A fitted model's guesses for real and hypothetical materials.

- Ca2Mg2Sn3GeSe8 (space group P3m1, trigonal): ML-r2SCAN+SOC valence-band spin splitting 31.43 meV
- Li5Ac2B3H35N5 (space group P21, monoclinic): ML-r2SCAN+SOC valence-band spin splitting 0.45 meV
- Ag4HfSe4 (space group I-42m, tetragonal): ML-r2SCAN+SOC valence-band spin splitting 41.97 meV
- NaNbO2(TeO3) (space group P212121, orthorhombic): ML-r2SCAN+SOC valence-band spin splitting 0.62 meV
- PV3O10 (space group P-4m2): ML-r2SCAN+SOC valence-band spin splitting 0.01 meV
- Rb4BaTh2Ag4Se10 (space group P-1, triclinic): ML-r2SCAN+SOC valence-band spin splitting 0.00 meV
- BiTc12O25 (space group P-1, triclinic): ML-r2SCAN+SOC valence-band spin splitting 0.00 meV
- Ca3InTi2Si3O14F (space group P-1, triclinic): ML-r2SCAN+SOC valence-band spin splitting 0.00 meV
- bismuth telluride (Bi2Te3) (space group R-3m, rhombohedral): ML-r2SCAN+SOC valence-band spin splitting 0.00 meV
- Cs3HBr2 (space group P-3m1, trigonal): ML-r2SCAN+SOC valence-band spin splitting 0.00 meV
- RbMoHP2O9 (space group P21/c, monoclinic): ML-r2SCAN+SOC valence-band spin splitting 0.00 meV
- Na2Ge7H6PbO20 (space group R-3, rhombohedral): ML-r2SCAN+SOC valence-band spin splitting 0.00 meV